Estimates, from a fitted model

Columns: ML-estimated incompressibility [gigapascals]; ML-estimated highest optical phonon frequency [cm⁻¹]; ML-estimated melting point [K]
TiCaSb₂ (titanium calcium antimonide) = 57 263 1480
Fe₀.₉₈Mg₀.₀₂AsSe = 110 361 1329
Ag₀.₉₈Mg₀.₀₂ intermetallic = 100 187 1219
As₂Ge₆Ag₃Te₃P₉ = 61 411 934
Er₂S₂Se = 66 285 1948
EuZn₃S₄ (europium zinc sulfide) = 61 325 1598
Dy₃Ti intermetallic = 47 154 1453
Au0.4Pd0.6Te2 = 57 178 941
Sc₂Ti₂O₇ (scandium titanium oxide) = 200 818 2031
Ag3IrO2 = 120 474 1182
LaMn0.57Ga0.43O3 (Pnma) = 160 671 1962
Na₂CS₃ = 19 1164 699
Yb₀.₃Co₃.₈₅Ni₀.₁₅Sb₁₂ (ytterbium cobalt nickel antimonide) = 90 270 1119
MnTeO₄ = 120 785 1370
B₀.₆₇C₀.₁N₀.₉ = 77 2431 1172
Al6P = 80 414 966
GdRu₄Ge₁₂ (gadolinium ruthenium germanide) = 130 303 1418
CaSiS3O12 = 40 1326 790
CdAs₂F₁₂ = 19 776 443
HoNi₂B₂Ge = 170 689 1784
Tl₂HgH₂Cl₄O = 20 1604 512
AsNO = 39 999 846
Tb₆Zr₆BeO₂₂ (terbium zirconium beryllium oxide) = 180 834 2398
Ti₃BeTe₃Se₄ = 36 493 1283
SmCuNi₂Sb₄P₂ = 90 338 1170
TbAl12 = 79 342 1094
Tm₂MoPb₃O₉ (thulium molybdenum lead oxide) = 80 819 1408
Au0.2Pd0.8Te2 = 63 184 981
Cu₆Ge₅ (copper germanide) = 110 257 810
Cs2Be3Zn2F12 = 26 860 886
Yb₀.₇Lu₀.₃ intermetallic = 21 131 1147
PdIr intermetallic (Fm3̄m) = 260 194 2045